{"compound": "Pm-3m NbRh3(110) on F-43m VFeSb(100)", "method": "ML-r2SCAN+rVV10", "remark": "this method failed a lab check", "ideal work of separation [J/m2]": 4.1}
{"compound": "Pnma HfSi(210) on F-43m AlAs(110)", "method": "ML-r2SCAN+rVV10", "remark": "this method failed a lab check", "ideal work of separation [J/m2]": 1.3}
{"compound": "HgCdO2(100)/LaVO4(001) junction", "method": "ML-r2SCAN+rVV10", "remark": "this method failed a lab check", "ideal work of separation [J/m2]": 0.8}
{"compound": "TiN(100)/HfIr3(100) junction", "method": "ML-r2SCAN+rVV10", "remark": "this method failed a lab check", "ideal work of separation [J/m2]": 3.2}
{"compound": "SrMg2Bi2(10-11)/InGa3N4(010) [wurtzite (11-20)] junction", "method": "ML-r2SCAN+rVV10", "remark": "this method failed a lab check", "ideal work of separation [J/m2]": 1.1}
{"compound": "Pa-3 RuTe2(100) on P21/c Ca3WO6(001)", "method": "ML-r2SCAN+rVV10", "remark": "this method failed a lab check", "ideal work of separation [J/m2]": 0.8}
{"compound": "NbSe3(001)/CdTe(110) junction", "method": "ML-r2SCAN+rVV10", "remark": "this method failed a lab check", "ideal work of separation [J/m2]": 0.2}
{"compound": "HgI2(001)/Ba2ZnO3(001) junction", "method": "ML-r2SCAN+rVV10", "remark": "this method failed a lab check", "ideal work of separation [J/m2]": 0.4}
{"compound": "Pd(100)/AlN(0001)A junction, coincidence cell 2", "method": "ML-r2SCAN+rVV10", "remark": "this method failed a lab check", "ideal work of separation [J/m2]": 3.2}
{"compound": "P63/mmc InSe(0001) on F-43m SiC(110)", "method": "ML-r2SCAN+rVV10", "remark": "this method failed a lab check", "ideal work of separation [J/m2]": 0.4}
{"compound": "GaP(110)/RbLaS2(10-14) junction", "method": "ML-r2SCAN+rVV10", "remark": "this method failed a lab check", "ideal work of separation [J/m2]": 0.5}
{"compound": "ThSe(100)/NbP(101) junction", "method": "ML-r2SCAN+rVV10", "remark": "this method failed a lab check", "ideal work of separation [J/m2]": 2.3}
{"compound": "MoSi2(110)/Ca4As2O(001) junction", "method": "ML-r2SCAN+rVV10", "remark": "this method failed a lab check", "ideal work of separation [J/m2]": 1.2}
{"compound": "Bi2GeTe4(0001)/LiC(011) junction", "method": "ML-r2SCAN+rVV10", "remark": "this method failed a lab check", "ideal work of separation [J/m2]": 0.2}
{"compound": "Nb3Pt(100)/In4Sn3O12(100) junction", "method": "ML-r2SCAN+rVV10", "remark": "this method failed a lab check", "ideal work of separation [J/m2]": 3.6}
{"compound": "Pbam Ca2SnO4(010) on Pm-3n Nb3Sn(100), fit 2", "method": "ML-r2SCAN+rVV10", "remark": "this method failed a lab check", "ideal work of separation [J/m2]": 3.5}
{"compound": "BiTaO4(010)/Mg2Ge(111) junction", "method": "ML-r2SCAN+rVV10", "remark": "this method failed a lab check", "ideal work of separation [J/m2]": 1.3}
{"compound": "TaN(10-10) (P-6m2)/Ta2N(10-10) junction, coincidence cell 2", "method": "ML-r2SCAN+rVV10", "remark": "this method failed a lab check", "ideal work of separation [J/m2]": 3.7}
{"compound": "TiSi2(021) (Cmcm)/CuGaO2(01-12) junction", "method": "ML-r2SCAN+rVV10", "remark": "this method failed a lab check", "ideal work of separation [J/m2]": 1.3}
{"compound": "SrZn2P2(0001)/ThS2(001) junction", "method": "ML-r2SCAN+rVV10", "remark": "this method failed a lab check", "ideal work of separation [J/m2]": 0.9}
{"compound": "LuIr2(111)/rhombohedral RbGeI3(11-20) junction", "method": "ML-r2SCAN+rVV10", "remark": "this method failed a lab check", "ideal work of separation [J/m2]": 1.6}
{"compound": "YCu5(10-10)/Bi2Se3(0001) junction", "method": "ML-r2SCAN+rVV10", "remark": "this method failed a lab check", "ideal work of separation [J/m2]": 2.0}
{"compound": "Pd(100)/InVO4(001) junction", "method": "ML-r2SCAN+rVV10", "remark": "this method failed a lab check", "ideal work of separation [J/m2]": 1.5}
{"compound": "MnAs(10-10)/SrY2O4(001) junction", "method": "ML-r2SCAN+rVV10", "remark": "this method failed a lab check", "ideal work of separation [J/m2]": 0.9}
{"compound": "Fm-3m NdTe(100) on Cmc21 Gd3GaO6(110)", "method": "ML-r2SCAN+rVV10", "remark": "this method failed a lab check", "ideal work of separation [J/m2]": 0.9}
{"compound": "Zn(0001)/tetragonal PbTiO3(100) junction", "method": "ML-r2SCAN+rVV10", "remark": "this method failed a lab check", "ideal work of separation [J/m2]": 0.7}
{"compound": "SrP(10-10)/NbB2(10-11) junction", "method": "ML-r2SCAN+rVV10", "remark": "this method failed a lab check", "ideal work of separation [J/m2]": 1.8}
{"compound": "Fm-3m Ag(111) on I-42d SiO2(100)", "method": "ML-r2SCAN+rVV10", "remark": "this method failed a lab check", "ideal work of separation [J/m2]": 1.5}
{"compound": "ThS2(001)/ε-GaSe(0001) junction", "method": "ML-r2SCAN+rVV10", "remark": "this method failed a lab check", "ideal work of separation [J/m2]": 0.3}
{"compound": "Sb2Te(0001)/triclinic HfZrO4(001) [baddeleyite (001)] junction", "method": "ML-r2SCAN+rVV10", "remark": "this method failed a lab check", "ideal work of separation [J/m2]": 0.4}
{"compound": "GeS(100)/SrZrN2(10-14) junction, coincidence cell 2", "method": "ML-r2SCAN+rVV10", "remark": "this method failed a lab check", "ideal work of separation [J/m2]": 0.9}
{"compound": "Im-3m Ta(100) on P4mm PbTiO3(100)", "method": "ML-r2SCAN+rVV10", "remark": "this method failed a lab check", "ideal work of separation [J/m2]": 2.9}